These calculated values have been blurred a little, so none is exact

crystal & system & functional & result \\
\hline
zinc-blende ZnTe & migration of the Be interstitial, q = +2 & approximate r2SCAN meta-GGA & 3D migration energy barrier Em 1.35 eV \\
polar orthorhombic HfO₂ & migration of the Cu interstitial, q = +1 & approximate r2SCAN meta-GGA & migration barrier height along [0 0 1] 1.14 eV \\
anatase TiO₂ & migration of the Ga interstitial, q = +3 & approximate r2SCAN meta-GGA & 3D migration energy barrier Em 1.02 eV \\